Rough figures, taken from calculations and perturbed at random

Compound	Space group	System	Method	Result
monoclinic HfO2	-	La-on-Hf substitution paired with a vacant O site at nearest-neighbour distance	approximate HSE06	+2/+1 level, VBM-referenced -0.19 eV
4H-SiC	-	single Ge atom replacing Si adjacent to interstitial F	approximate HSE06	complex binding energy, Ge_Si(0) + F_i(+1) → Ge_Si–F_i(+1) -0.33 eV
beta-Ga2O3	C2/m	Li on Ga's site next to a vacancy of O	approximate HSE06	transition level for +1/0 relative to the VBM 1.05 eV
AlN	P63mc	interstitial Hf [+2], wurtzite	approximate r2SCAN	energy barrier for diffusion (excluding formation) (within the (0 0 1) plane) 2.17 eV